crystal & symmetry & system & method & remark & result \\
\hline
amorphous Ag56Ge23Sn15Si6 oxide & - & - & ML-r2SCAN+rVV10 & a learned potential made the glass & elastic modulus (E) 68 GPa \\
amorphous Al63Sb32Y5 oxynitride with 36% N & - & - & an ML model of a learned potential & - & ρ_mass 4.15 g cm⁻³ \\
LaRu2Ga2B (lanthanum ruthenium gallium boride) & P4/mmm, No. 123 & - & ML-DFT (r2SCAN) & - & predicted Eg 0.00 eV \\
Cr3AuN (chromium gold nitride) & Pm-3m, No. 221 & - & ML-DFT (r2SCAN) & - & Drude plasma energy ħΩ_p 2.80 eV \\
Rh3In2Ge (rhodium indium germanide) & Cmmm, No. 65 & - & ML-DFT (r2SCAN) & - & predicted Eg 0.00 eV \\
Cs3ZrMnSb3S22 & R3c, No. 161 & at 300 K & ML-r2SCAN+rVV10 & - & isotope-pure lattice thermal conductivity (LTC) 0.48 W/m·K \\
Ti-W compound Ti3W13 & Pm-3m, No. 221 & (210) facet & ML-DFT (r2SCAN) & - & γ_surf 3.58 J/m^2 \\
NaB2AuS2 & C2 & - & ML-DFT (r2SCAN) & - & electron effective mass m* 0.38 m_0 \\
Ba6SrThAs30 (barium strontium thorium arsenide) & P21, No. 4 & - & ML-r2SCAN+rVV10 & - & electron effective mass m* 0.96 m_0 \\
TiGeO4(100) & I41/a, No. 88 & from the bulk band edges & ML-hybrid DFT (HSE06) & - & ionisation energy 8.87 eV \\
Mg5Ti3MoW3N14 & P-1, No. 2 & - & ML-hybrid DFT (HSE06) & - & predicted Eg 0.39 eV \\
CsRuIr2As3 & P21/m & - & ML-DFT (r2SCAN) & - & predicted Eg 0.00 eV \\